ML-r2SCAN meta-GGA gives the (221) surface of Mg2Ru2Ge [P4/mbm] an electron work function of 4.07 eV.

ML-r2SCAN+rVV10 gives melt-quenched amorphous As–Te–Se–S (8 at.% As, 73 at.% Te, 7 at.% Se and 12 at.% S) (remark: a learned potential made the glass) an elastic modulus (E) of 18.2 GPa.

ML-HSE06 hybrid DFT predicts that the (111) surface plane of orthorhombic AgPO$_{7}$Se$_{2}$ [Cmcm, No. 63] (from the bulk band edges) has an ionization potential (IP) of 7.03 eV.

ML-r2SCAN meta-GGA gives the (010) surface of Nb2N3 [Pnma] a r2SCAN E$_{ad}$(COOH) of -1.45 eV.

ML-r2SCAN meta-GGA gives the interface between PtMn and a-ZrO$_{2}$ (remark: a learned potential made the glass; this method failed a lab check) an effective work function of the metal on the dielectric of 4.61 eV.

ML-r2SCAN+rVV10 predicts that a δ-NbN(100)/Ca$_{4}$P$_{2}$O(001) junction, fit 2 (remark: this method failed a lab check) has a W$_{sep}$ of 0.92 J m⁻².

ML-r2SCAN+rVV10 predicts that Ni(111) in contact with Ta$_{2}$C(01$\bar{1}$1) (remark: this method failed a lab check) has a W$_{sep}$ of 4.34 J m⁻².

ML-r2SCAN+rVV10 gives monoclinic Cd$_{3}$Ga$_{3}$Sn$_{3}$Te$_{6}$Ru [C2, No. 5] an average lattice thermal conductivity κ$_{L}$ at room temperature without isotope scattering (Boltzmann transport equation, r2SCAN) of 2.28 W/(m K).